ML-DFT (r2SCAN) predicts that tetragonal SrSiBIr$_{3}$ [I$\bar{4}$m2] has a plasma energy of 3.44 eV. ML-DFT (r2SCAN) predicts that orthorhombic Ba$_{2}$Sr$_{8}$Pd [Pbcm] has a plasma energy of 1.37 eV. ML-DFT (r2SCAN) gives tetragonal Ti$_{2}$Mo$_{2}$Ru [P4/mbm] a plasma energy of 4.46 eV. ML-DFT (r2SCAN) gives Sm16AsS15 [Pmmm] a plasma energy of 5.04 eV. ML-DFT (r2SCAN) predicts that tetragonal HfZrNi$_{2}$Ge$_{4}$ [P4mm] has a plasma energy of 4.00 eV. ML-DFT (r2SCAN) gives rhombohedral Y$_{2}$Fe$_{17}$ [R$\bar{3}$m] a plasma energy of 3.37 eV. ML-DFT (r2SCAN) predicts that NiAu5In4 [C2/m] has a plasma energy of 5.73 eV. ML-DFT (r2SCAN) gives hexagonal Hf$_{3}$Ni$_{2}$AuAl$_{3}$ [P$\bar{6}$2m] a plasma energy of 2.88 eV. ML-DFT (r2SCAN) gives trigonal Y$_{2}$Zn$_{6}$In [P$\bar{3}$m1] a plasma energy of 4.66 eV. ML-r2SCAN+U gives tetragonal BaLa$_{8}$YNi$_{5}$O$_{22}$ [I4/m] a plasma energy of 1.66 eV. ML-DFT (r2SCAN) predicts that cubic CaZn [Pm$\bar{3}$m] has a plasma energy of 6.52 eV. ML-r2SCAN+rVV10, from the Fermi surface gives BaGa2Bi [Cmcm] an average plasma frequency of 4.08 eV. ML-DFT (r2SCAN) predicts that tetragonal YPdAsO [P4/nmm] has a plasma energy of 4.02 eV. ML-DFT (r2SCAN) predicts that orthorhombic Sr$_{2}$InAs$_{2}$ [Cmc2$_{1}$] has a r2SCAN plasma frequency of 2.17 eV. an ML model of the bands' velocities (r2SCAN, with PBEsol's spin-orbit correction) predicts that Sc4C3Ru [Pmmm] has a r2SCAN plasma frequency of 3.50 eV. ML-DFT (r2SCAN) gives tetragonal V$_{4}$Li$_{3}$Rh [P4mm] a plasma energy of 2.86 eV. ML-DFT (r2SCAN) predicts that tetragonal LaIn$_{2}$Sb$_{2}$ [P4/nmm] has a plasma energy of 4.48 eV. ML-DFT (r2SCAN) gives hexagonal Sr$_{7}$MgInCu [P6$_{3}$/mmc] a plasma energy of 1.72 eV. ML-DFT (r2SCAN) gives orthorhombic Zr$_{3}$Al$_{2}$Ni$_{9}$Rh$_{10}$ [Immm] a plasma energy of 2.94 eV. ML-DFT (r2SCAN) predicts that orthorhombic Dy$_{2}$Co$_{3}$C [Pmm2] has a plasma energy of 1.76 eV. ML-DFT (r2SCAN) gives orthorhombic Ho$_{4}$ZnAg$_{3}$ [Pmm2] a plasma energy of 3.41 eV. ML-DFT (r2SCAN) predicts that hexagonal Y$_{3}$NiAl$_{3}$Ge$_{2}$ [P$\bar{6}$2m] has a plasma energy of 3.17 eV. ML-DFT (r2SCAN) gives orthorhombic Co$_{4}$Ni$_{4}$Fe [Cmmm] a plasma energy of 6.29 eV. ML-DFT (r2SCAN) predicts that Ta7Ir6 [R-3m] has a plasma energy of 2.68 eV. ML-r2SCAN+rVV10 gives rhombohedral PbGd$_{4}$Se$_{3}$ [R$\bar{3}$m] a plasma energy of 2.84 eV. ML-DFT (r2SCAN) predicts that monoclinic Sr$_{2}$La$_{4}$Fe$_{2}$CoNi$_{3}$ [Pm] has a plasma energy of 1.51 eV. ML-r2SCAN+rVV10 gives monoclinic MnAsSe$_{5}$ [P2$_{1}$/m] a plasma energy of 1.80 eV. ML-r2SCAN, from the Fermi surface gives NbCu4 [I-4] an average plasma frequency of 3.08 eV. ML-DFT (r2SCAN) predicts that tetragonal TiPtCu [I4mm] has a plasma energy of 3.90 eV. ML-DFT (r2SCAN) gives tetragonal Sr$_{4}$Ca$_{8}$Al$_{3}$Zn$_{2}$Ga [P4/mmm] a plasma energy of 2.87 eV. ML-DFT (r2SCAN) gives tetragonal WRu$_{5}$P [P4/mmm] a plasma energy of 5.03 eV. ML-DFT (r2SCAN) gives tetragonal La$_{2}$NiPd$_{3}$Cu$_{4}$ [P$\bar{4}$m2] a plasma energy of 3.52 eV.